crystal & space group & method & result \\
\hline
O8 Si2 Sn1 Zr1 & No. 119 & ML-r2SCAN meta-GGA & θD (from mean phonon frequency) 915 K \\
Al5 Pd9 Sc2 Ti1 Zn1 & No. 11 & ML-r2SCAN meta-GGA & absorption cross section per unit volume of a small sphere in water from 400 to 700 nm 20.8 μm²/μm³ \\
Al7 Bi17 Eu4 Ga7 & No. 139 & ML-r2SCAN+rVV10 & ρλ product along the best axis 48.8 ×10⁻¹⁶ Ω m² \\
Ca2 Mg1 Si4 Zn3 & No. 7 & ML-r2SCAN meta-GGA & lightness in the CIE L*a*b* color space 75.1 \\
As1 Se8 Ti3 & No. 166 & ML-r2SCAN+rVV10 & reflectivity at 450 nm 32.1 % \\
Sb5 Ti10 V1 & No. 97 & ML-r2SCAN+rVV10 & Young's modulus 165 GPa \\
D0a TaNi₃ (010) deposited on C15 ScNi₂ (111) & - & ML-r2SCAN+rVV10 & work function of the film minus that of the substrate 0.29 eV \\
cubic SrF₂ (110) deposited on cubic RbGeI₃ (110) & - & ML-r2SCAN+rVV10 & closest atomic contact across the interface 2.94 angstrom \\
Ag1 Rh2 Zr3 & No. 123 & ML-r2SCAN meta-GGA & imaginary part of the interband dielectric function at 1.25 eV 26.0 \\
Mg5CuNi2 & Pbam & ML-r2SCAN meta-GGA & daylight transmittance of a 10 nm film 21.5 % \\
K2Ba5F12 & R-3m & ML-r2SCAN+rVV10 and r2SCAN & position of the strongest infrared absorption band 197 cm^-1 \\
Al1 Ru4 Si2 Ti1 & No. 166 & ML-r2SCAN meta-GGA & ρ·λ 19.0 ×10⁻¹⁶ Ω m² \\